Estimates, from a fitted model

Columns: ML-estimated highest zone-centre phonon frequency [cm⁻¹]; ML-estimated Youngs modulus [GPa]; ML-estimated energy of formation [eV atom⁻¹]
HoNbS4: 417 76 -1.56
PdBrF: 402 34.1 -0.97
Cr3Sn4P3Se18S2: 474 36.2 -0.41
I0.8Cs0.2: 164 10.9 -0.75
Cu2FeSiTe4 [#31]: 346 59 -0.17
KGaSi2O6: 1105 120 -2.84
Ti3Re4Ni2O22: 1026 105 -2.05
Cs2KMnSiCl9: 458 18.8 -1.92
GdRuH6: 2021 106 -0.39
Ba6Ce3P12N28: 1230 171 -1.21
Ba2ZnSbN: 571 54 -0.82
CsNbSi3O9: 1151 115 -2.99
Al8Cu3Li10S20: 484 70 -1.35
NiAl2S4: 517 76 -1.13
Rb2RuF6: 597 31.7 -2.56
ordered Ba0.5Ca0.5F2: 358 78 -4.23
YNI: 829 56 -1.60
Ba2CdO5: 744 85 -1.89
CaFe3As3O13: 945 121 -1.80
Pb0.4Sn0.36Sb0.04In0.2Te: 53.3 56 -0.34
V0.7Re0.3O2: 747 261 -2.23
KO8: 1373 19.8 -0.27
Mg0.1Sc0.9N: 571 358 -2.05
YPd3Se4 [Pm-3n]: 238 67 -0.86
CrSnTe3 [#148]: 251 41.5 -0.31
Hf2HgC: 563 195 -0.72
Ta0.96Mn0.04P: 428 298 -0.91
Lu2Se3: 199 74 -2.02
NiBiPt: 207 101 -0.12
NaSr3Ag3Ru5O15: 693 145 -1.54
Ni2SiSe4: 421 79 -0.46
Cs0.8Rb0.2EuCl3: 227 25.6 -2.57